Machine-learning estimates for materials that may not exist (not calculations):

When Rh(110) on BeSiN2(010) is calculated with ML-r2SCAN+rVV10 with HSE06 band edges (remark: this method failed a lab check), the Schottky barrier Φ_n is 3.9 eV.
When Cu2 H3 Na1 O10 Te2 (space group R3m, #160) is calculated with ML-r²SCAN, the K_0 is 87 GPa.
When O5 Pu1 Se1 (space group C2/c, #15) is calculated with ML-r²SCAN, the effective mass of electrons is 8 m_e.
We ran ML-r2SCAN+rVV10 on NbP(001) deposited on AlP(100) (remark: this method failed a lab check) and found that its ideal work of separation is 3.3 J/m2.
We ran ML-r2SCAN+rVV10 on amorphous Sn22Se78 (remark: a learned potential made the glass) and found that its elastic modulus is 17 GPa.
We ran ML-HSE06 on the V_As defect in As2 La1 Na3 (space group P-3m1, #164) (remark: further charges may be stable) and found that its (0/+1) donor level above the valence band is 1.3 eV.
We ran ML-HSE06 on Fe3 Pt1 Ti2 Zr5 (space group I41/amd, #141) and found that its predicted band-gap energy is 0.0 eV.
We ran ML-r²SCAN on ZrCu6Al6 (space group Immm) and found that its free-carrier plasma frequency is 4.8 eV.
When an amorphous SiO2/HfO2 stack with an oxide layer whose cations are 75% aluminum and 25% palladium is calculated with ML-r²SCAN (remark: a learned potential made the glass; this method failed a lab check; the HfO2 is largely crystalline), the V_t shift is -0.06 V.
When Er4 S4 Sc2 Zn1 (space group Cmcm, #63) is calculated with ML-r²SCAN, the K_0 is 91 GPa.
We ran ML-r2SCAN+rVV10 on bilayer Ag2TeO3 (remark: this method failed a lab check) and found that its W_sep is 0.51 J/m2.
We ran ML-r2SCAN+rVV10 on Al1 As2 Cs6 Li5 S2 Te2 (space group Pccm, #49) and found that its formation energy from the elements is -1.2 eV atom⁻¹.